Surrogate-model predictions

diamond (C), Sc_C–V_C complex by ML-estimated HSE06 (remark: shallow levels aren't counted) → triple acceptor level (3-/2-) above Ev 4.24 eV
wurtzite GaN in P63mc, Cl on N's site next to interstitial H by surrogate HSE06 (remark: shallow levels aren't counted) → transition level (+/3+) above Ev 1.59 eV
4H-SiC in P63mc, Ga_Si–Cr_i complex by ML-estimated HSE06 (remark: shallow levels aren't counted) → acceptor level (-/0) above Ev 3.05 eV
bixbyite In2O3, C_i–O_i complex by ML-estimated HSE06 (remark: shallow levels aren't counted) → transition level (2+/4+) above Ev 0.87 eV
monoclinic HfO2, Ti_Hf–Cu_i complex by ML-estimated HSE06 (remark: shallow levels aren't counted) → donor level (0/+) above Ev 3.34 eV
diamond cubic Si, substitutional palladium impurity next to the vanadium interstitial by ML-HSE06 (remark: shallow levels aren't counted) → acceptor level (-/0) above Ev 0.93 eV
2H-MoS2 in P63/mmc, B on Mo's site next to interstitial Cu by surrogate HSE06 (remark: shallow levels aren't counted) → double acceptor level (2-/-) above Ev 0.71 eV
Cu2O in Pn-3m, Ag on Cu's site next to P on Cu's site by ML-estimated HSE06 (remark: shallow levels aren't counted) → double donor level (+/2+) above Ev 0.6 eV